Compound & Space group & System & Functional & Remark & Result \\
\hline
O$_{8}$Sr$_{2}$Ti$_{3}$ & C2/m, No. 12 & aluminum at the titanium position, in the growth that favours it most & ML-r2SCAN with HSE06 band edges & further charges may be stable & formation energy with Fermi level in mid gap 0.59 eV \\
Cd$_{2}$SeTe (001) contacted by Pd$_{2}$Ga & - & - & ML-r2SCAN with HSE06 band edges & this method failed a lab check & electron barrier 0.11 eV \\
P6$_{3}$/mmc Ti$_{2}$AlN (0001)/P6$_{3}$/mmc MoS$_{2}$ (0001) stack & - & - & ML-r2SCAN+rVV10 with HSE06 band edges & this method failed a lab check & electron barrier 0.65 eV \\
BiAlO3/AgTaO3 on KTa0.75Nb0.25O3(001) & - & - & an ML model of a dielectric-dependent hybrid with spin–orbit coupling & this method failed a lab check & electron barrier from the first layer into the second 0.63 eV \\
CoAg3Zn4 & P4/mmm & - & ML-DFT-r2SCAN & - & shear modulus 36.1 GPa \\
amorphous Ni$_{72}$Si$_{10}$B$_{18}$ alloy (at.%) & - & - & ML-DFT-r2SCAN & a learned potential made the glass & density 7.98 g/cm³ \\
largely disordered Zr3Tl on amorphous HfO2 with 4.5 O/nm² between them & - & - & ML-DFT-r2SCAN & a learned potential made the glass; this method failed a lab check & effective work function 3.60 eV \\
a-(In$_{2}$O$_{3}$)$_{0.408}$(GeO$_{2}$)$_{0.296}$(SiO$_{2}$)$_{0.296}$ & - & - & ML-DFT-r2SCAN & a learned potential made the glass & static dielectric constant 11.5 \\
Pd3Sb2S8 & P-3m1 & at 300 K & ML-r2SCAN+rVV10 & - & isotopically pure lattice thermal conductivity 3.00 W/(m K) \\
Ba$_{2}$Te$_{4}$Zr & P2$_{1}$/m, No. 11 & temperature: 300 & ML-r2SCAN+rVV10 & - & mean lattice thermal conductivity with one isotope of each element at 300 K by the Boltzmann equation in r2SCAN 0.52 W/(m K) \\
a-Ge$_{46}$Te$_{54}$ (at.%) & - & - & ML-r2SCAN with HSE06's shift & a learned potential made the glass; this method failed a lab check & predicted Tauc gap 0.34 eV \\
B$_{2}$C$_{17}$N$_{5}$ & Cm, No. 8 & neutral carbon vacancy defect, C-rich & ML-DFT-r2SCAN & - & formation energy 4.39 eV \\
Ga$_{4}$PSb$_{3}$ & P-43m, No. 215 & phosphorus interstitial & ML-r2SCAN+rVV10 with HSE06 band edges & further charges may be stable & transition level above valence band (+1/0) 0.15 eV \\
Pm-3m PrCd (100)/P4/nmm SnO (001) stack & - & - & ML-r2SCAN+rVV10 with HSE06 band edges & this method failed a lab check; 4f levels left out & electron barrier -0.15 eV \\
SbScTe$_{3}$(112) slab & Pnma, No. 62 & - & ML-DFT-r2SCAN & - & ionization potential 5.13 eV \\
CaF$_{4}$Zn & I4$_{1}$/a, No. 88 & - & ML-DFT-r2SCAN & - & predicted band gap 6.16 eV \\
film of I4/mmm WSi$_{2}$ (001) on Ia-3 Lu$_{2}$O$_{3}$ (110) & - & - & ML-r2SCAN+rVV10 & this method failed a lab check & work of separation 1.76 J/m² \\
Bi$_{2}$Te$_{3}$Y$_{4}$ & P-3m1, No. 164 & - & ML-G0W0 with spin-orbit coupling & - & predicted band gap 0.73 eV \\
O$_{4}$SnSr$_{3}$(102) slab & P4/mmm, No. 123 & from the bulk band edges & ML-DFT-r2SCAN & - & ionization potential 2.80 eV \\
Al$_{0.5}$In$_{0.5}$As–In$_{0.75}$Ga$_{0.25}$As$_{0.875}$P$_{0.125}$ heterointerface, strained to InAs (001) & - & - & ML-HSE06 with spin–orbit coupling & this method failed a lab check & hole barrier from the first layer into the second -0.16 eV \\
P-6m2 MoP (10-10)/I-4 ZnIn$_{2}$Se$_{4}$ (001) stack, coincidence cell 2 & - & - & ML-r2SCAN+rVV10 with HSE06 band edges & this method failed a lab check & electron barrier 0.70 eV \\
PbSn$_{0.25}$Zr$_{0.75}$O$_{3}$–Ba$_{0.5}$Sr$_{0.5}$Zr$_{0.75}$Sn$_{0.25}$O$_{3}$ heterointerface, strained to LaYO$_{3}$ (001) & - & - & an ML model of a dielectric-dependent hybrid with spin–orbit coupling & this method failed a lab check & hole barrier from the first layer into the second 1.00 eV \\
single-layer TiS$_{3}$ contacted by TiTe$_{2}$ & - & - & ML-r2SCAN+rVV10 & - & unrelaxed work of separation 0.29 J/m² \\
P4/nmm SrHBr (001)/Pmmm KAuO$_{2}$ (010) interface & - & - & ML-r2SCAN+rVV10 with HSE06 band edges & - & valence offset (film less substrate) -3.09 eV \\